{"formula": "MnSnSe4", "sg": "C2/m", "xc": "ML-r2SCAN meta-GGA", "K [GPa]": 27}
{"formula": "cubic Pt7Ag4Cu2Zn2", "sg": "Pm-3, cubic", "xc": "ML-r2SCAN meta-GGA", "K [GPa]": 180}
{"formula": "tetragonal NiMoYHf", "sg": "P4mm, tetragonal", "xc": "ML-r2SCAN meta-GGA", "K [GPa]": 118}
{"formula": "hexagonal MnScC", "sg": "P-62m, hexagonal", "xc": "ML-r2SCAN meta-GGA", "K [GPa]": 144}
{"formula": "monoclinic IrTi2Si2", "sg": "C2/m, monoclinic", "xc": "ML-r2SCAN meta-GGA", "K [GPa]": 185}
{"formula": "Ba8Na6Nb11Zn3O40", "sg": "P-42m", "xc": "ML-r2SCAN meta-GGA", "K [GPa]": 156}
{"formula": "cubic Ni2Zr3LiN", "sg": "Fd-3m, cubic", "xc": "ML-r2SCAN meta-GGA", "K [GPa]": 146}
{"formula": "rhombohedral Nb2SrO6", "sg": "R3, rhombohedral", "xc": "ML-r2SCAN meta-GGA", "K [GPa]": 104}
{"formula": "trigonal Ir2Ag9AlLa9", "sg": "P3, trigonal", "xc": "ML-r2SCAN meta-GGA", "K [GPa]": 55}
{"formula": "monoclinic InBi2Na3S6", "sg": "C2/m, monoclinic", "xc": "ML-r2SCAN meta-GGA", "K [GPa]": 47}
{"formula": "hexagonal CuAgRh2Ba4", "sg": "P-6m2, hexagonal", "xc": "ML-r2SCAN+rVV10", "K [GPa]": 17}
{"formula": "Sc5SbGa2", "sg": "Fd-3m", "xc": "ML-r2SCAN meta-GGA", "K [GPa]": 77}
{"formula": "tetragonal Sn3In4Ba", "sg": "P4/mmm, tetragonal", "xc": "ML-r2SCAN meta-GGA", "K [GPa]": 41}
{"formula": "hexagonal Sn2KSe2O4", "sg": "P6422, hexagonal", "xc": "ML-r2SCAN meta-GGA", "K [GPa]": 27}
{"formula": "orthorhombic PtCr", "sg": "Pmma, orthorhombic", "xc": "ML-r2SCAN meta-GGA", "K [GPa]": 185}
{"formula": "rhombohedral Sn4Ti5Sb6As2", "sg": "R-3m, rhombohedral", "xc": "ML-r2SCAN meta-GGA", "K [GPa]": 73}
{"formula": "tetragonal Cu4VSrSe5S4", "sg": "I4/m, tetragonal", "xc": "ML-r2SCAN meta-GGA", "K [GPa]": 51}
{"formula": "Ti7O8N4", "sg": "P-1", "xc": "ML-r2SCAN meta-GGA", "K [GPa]": 210}
{"formula": "monoclinic Y4SbTeSe2", "sg": "P2/m, monoclinic", "xc": "ML-r2SCAN+rVV10", "K [GPa]": 74}
{"formula": "tetragonal CrW6Ti", "sg": "P4/mmm, tetragonal", "xc": "ML-r2SCAN meta-GGA", "K [GPa]": 284}
{"formula": "trigonal Ag15In2Zr6Mg", "sg": "P-3m1, trigonal", "xc": "ML-r2SCAN meta-GGA", "K [GPa]": 105}
{"formula": "orthorhombic AsInGa6", "sg": "Pmm2, orthorhombic", "xc": "ML-r2SCAN meta-GGA", "K [GPa]": 57}
{"formula": "tetragonal AgPt2In", "sg": "P4/mmm, tetragonal", "xc": "ML-r2SCAN meta-GGA", "K [GPa]": 172}
{"formula": "orthorhombic GdNiSc2", "sg": "Pmn21, orthorhombic", "xc": "ML-r2SCAN meta-GGA", "K [GPa]": 64}
{"formula": "tetragonal Sn13In3Mn4As2S15N", "sg": "I4/mmm, tetragonal", "xc": "ML-r2SCAN meta-GGA", "K [GPa]": 54}
{"formula": "orthorhombic Li2CsCl3", "sg": "Pbcn, orthorhombic", "xc": "ML-r2SCAN+rVV10", "K [GPa]": 20}
{"formula": "Hf4ScBC", "sg": "C2/m", "xc": "ML-r2SCAN meta-GGA", "K [GPa]": 126}
{"formula": "La2CoCu2Pd3", "sg": "P-3m1", "xc": "ML-r2SCAN meta-GGA", "K [GPa]": 96}
{"formula": "Hf12Co7Ni2BC3", "sg": "I-4m2", "xc": "ML-r2SCAN meta-GGA", "K [GPa]": 174}
{"formula": "Ti2CuAl3", "sg": "R-3m", "xc": "ML-r2SCAN meta-GGA", "K [GPa]": 128}
{"formula": "Zr5NbRh6", "sg": "Immm", "xc": "ML-r2SCAN meta-GGA", "K [GPa]": 181}
{"formula": "MnFeCo4Ga2", "sg": "P-3m1", "xc": "ML-r2SCAN meta-GGA", "K [GPa]": 187}